Compound	Space group	Theory	Result
Ba2Y6ZnGa3Fe8	P4/nmm, no. 129	ML-r²SCAN	plasma frequency ωp 2.1 eV
Zr9Sc2Ti4Zn3Co3	P-4m2, no. 115	ML-r²SCAN	plasma frequency ωp 2.0 eV
Co2CuGe3	P21	ML-r²SCAN, from the Fermi surface	mean intraband plasma frequency 2.5 eV
ScTi7Pt4N8	P-42m, no. 111	ML-r²SCAN	plasma frequency ωp 3.7 eV
NiPdTe3	Pm, no. 6	ML-r²SCAN	plasma frequency ωp 3.9 eV
SrPdSb2	P2/m, no. 10	ML-r²SCAN+rVV10	plasma frequency ωp 3.5 eV
Zr2Ge2Ag3	I4/mcm, no. 140	ML-r²SCAN	plasma frequency ωp 3.1 eV
Lu4Ni15Ge	P4/mmm, no. 123	ML-r²SCAN	plasma frequency ωp 2.6 eV